Surrogate-model predictions

PrH2(110) on PtSi(100) was studied in estimated r²SCAN+rVV10, where its separation work equals 2.1 J/m². P6/mmm VB2(10-11) on Im-3m Mo(110) was studied in estimated r²SCAN+rVV10, where its separation work equals 4.61 J/m². Cmcm ZrSi(001) on P-3m1 ZrTe2(0001) was studied in estimated r²SCAN+rVV10, where its separation work equals 1.03 J/m². Within estimated r²SCAN+rVV10, TaO2(101) on MgBe2N2(0001) (remark: this method failed a lab check: work of separation) is found to have a separation work of 1.31 J/m². Zr3Te(100) on ZnIn2Se4(001) was studied in estimated r²SCAN+rVV10 (remark: this method failed a lab check: work of separation), where its separation work equals 2.37 J/m². RuAl(110) on TiTc(100) was studied in estimated r²SCAN+rVV10, where its separation work equals 4.61 J/m². Pmn21 Cu3PSe4(010) on P-3m1 SrMg2As2(0001) was studied in estimated r²SCAN+rVV10, where its separation work equals 0.63 J/m². Within estimated r²SCAN+rVV10, Cu2CdSnTe4(101) on cubic GaN(110) is found to have a separation work of 0.77 J/m². Within estimated r²SCAN+rVV10, CrB(010) on CsCl(100) (remark: this method failed a lab check: work of separation) is found to have a separation work of 0.68 J/m². YH2(111) on CaIr2P2(10-10) was studied in estimated r²SCAN+rVV10 (remark: this method failed a lab check: work of separation), where its separation work equals 1.58 J/m². Pm-3m TmAu(110) on I4/mmm TiH2(101) was studied in estimated r²SCAN+rVV10, where its separation work equals 1.9 J/m². CoSi(111) on Pd7Se4(110) was studied in estimated r²SCAN+rVV10, where its separation work equals 3.02 J/m². Within estimated r²SCAN+rVV10, Im-3m Nb(110) on P-3m1 ThCu2P2(0001) (remark: this method failed a lab check: work of separation) is found to have a separation work of 2.98 J/m². Within estimated r²SCAN+rVV10, CuBr(100) on KZnF3(100) is found to have a separation work of 0.47 J/m². P-43m Cu3NbSe4(110) on R32 Ga7Te10(01-12) was studied in estimated r²SCAN+rVV10, where its separation work equals 0.6 J/m². Within estimated r²SCAN+rVV10, TiAl(001) on ZrPtGe(001) is found to have a separation work of 4.37 J/m². Ta2Se(001) on HfGeTe4(010) was studied in estimated r²SCAN+rVV10 (remark: this method failed a lab check: work of separation), where its separation work equals 0.25 J/m². Within estimated r²SCAN+rVV10, TiSi2(010) [Fddd] on SrCaGe(001) (remark: this method failed a lab check: work of separation) is found to have a separation work of 1.77 J/m². NbGe2(0001) on Al4C3(0001) was studied in estimated r²SCAN+rVV10 (remark: this method failed a lab check: work of separation), where its separation work equals 1.29 J/m². NbRu(101) on InSe(0001) [P63/mmc] was studied in estimated r²SCAN+rVV10 (remark: this method failed a lab check: work of separation), where its separation work equals 1.75 J/m². Within estimated r²SCAN+rVV10, hexagonal Co(10-10) on CaIn2P2(10-10) (remark: this method failed a lab check: work of separation) is found to have a separation work of 1.66 J/m². Within estimated r²SCAN+rVV10, RuAl(110) on Pd(100) is found to have a separation work of 4.21 J/m². V2GaC(0001) on Na(110) was studied in estimated r²SCAN+rVV10, where its separation work equals 1.5 J/m². ScAl3(110) on VB(001) was studied in estimated r²SCAN+rVV10, where its separation work equals 3.8 J/m². WSi2(001) on CuGaO2(01-12) was studied in estimated r²SCAN+rVV10 (remark: this method failed a lab check: work of separation), where its separation work equals 1.69 J/m². VNi3(101) on Re(0001) was studied in estimated r²SCAN+rVV10, where its separation work equals 5.29 J/m². Within estimated r²SCAN+rVV10, P212121 BeO2H2(011) on R-3m KErTe2(10-11) is found to have a separation work of 0.51 J/m². P21/m TaSe3(001) on Fm-3m HfN(100) was studied in estimated r²SCAN+rVV10, where its separation work equals 1.92 J/m². CoSi2(111) on Ti4O5(101) was studied in estimated r²SCAN+rVV10, where its separation work equals 3.66 J/m². Within estimated r²SCAN+rVV10, V(110) on Ni2In3(10-10) is found to have a separation work of 3.64 J/m². MgB2(10-11) on BaGeO3(001) was studied in estimated r²SCAN+rVV10 (remark: this method failed a lab check: work of separation), where its separation work equals 0.98 J/m². Within estimated r²SCAN+rVV10, Cmc21 Ge2ON2(010) on P3121 BeF2(10-10) is found to have a separation work of 1.91 J/m².